Approximate values from a learned model for known or invented materials (not first-principles results)

With ML-r2SCAN+rVV10, we obtain for amorphous Te75Si15Sn10 oxide (remark: a learned potential made the glass) a Young modulus of 51 GPa.